Output of a DFT surrogate for real and hypothetical materials (not first-principles results):

Al8Si8NiRh7 (P21/m) by ML-PBEsol → resistivity at 300 K 27.0 μΩ cm
La₄Ge₂Br₅ (Immm, No. 71) by ML-r2SCAN+rVV10 → plasma frequency 1.74 eV
Pnma PtGe(001) on P-3m1 Mg3Sb2(10-11) by ML-r2SCAN+rVV10 with HSE06 band edges (remark: this method failed a lab check) → electron barrier 0.29 eV
Ca₂Bi₂O₅ (P2₁/c, No. 14), gold on the bismuth site (Au_Bi), in the growth that favours it most by ML-r2SCAN with HSE06 band edges (remark: further charges may be stable) → formation energy with Fermi level in mid gap 1.50 eV
amorphous Ti0.9P0.1O1.95 on 4H-SiC by ML-r2SCAN with hybrid band edges (remark: a learned potential made the glass; this method failed a lab check) → electron barrier -0.19 eV
ordered ZnTe₀.₁₂₅S₀.₈₇₅ (F4̄3m, No. 216), diffusion of interstitial zinc, ion charge: 2, path: the easiest by ML-HSE06 on a learned potential's paths → migration barrier 0.59 eV
F-43m ZnS(100) on Fd-3m Si(111) by ML-r2SCAN+rVV10 with HSE06 band edges → valence offset (film less substrate) -1.40 eV
Sn₃Bi₂As₆ (R3̄m, No. 166), arsenic vacancy migration, path: the easiest by ML-r2SCAN+rVV10 on a learned potential's paths → migration barrier 0.83 eV
82.8SiO₂·7.5P₂O₅·9.7GeO₂ glass by ML-r2SCAN+rVV10 (remark: a learned potential made the glass) → formation energy -2.75 eV/atom
MnRhP (P6̄2m, No. 189), paired Mn-on-Rh and Rh-on-Mn antisites, charge: 0 by ML-r2SCAN → energy to exchange two nearby atoms 0.71 eV
interface of InAlP (50% In) with GaAsSb (6.25% Sb) on InP(110) by ML-HSE06 + SOC (remark: this method failed a lab check) → hole barrier from the first layer into the second -0.77 eV
Ta₀.₇₇Y₀.₂₃O₁.₁₈₃N₀.₇₂₅ glass by an ML model of a learned potential → density 6.09 g/cm³
MgZr(BO₃)₂ (R3̄, No. 148) by ML-DD-RSH-CAM with r2SCAN's spin-orbit coupling → predicted band gap 8.00 eV
HfO₂–Hf₃Mn interface by ML-r2SCAN (remark: a learned potential made the glass; this method failed a lab check) → effective work function 3.50 eV
fluorite-type PrH₂(111)/tetragonal HfSiS(001) by ML-r2SCAN+rVV10 (remark: this method failed a lab check) → work of separation 1.14 J/m²
Ga₈Ge₁₁Si₈Te₇₃ glass by ML-r2SCAN+D3 (remark: a learned potential made the glass) → formation energy 0.00 eV/atom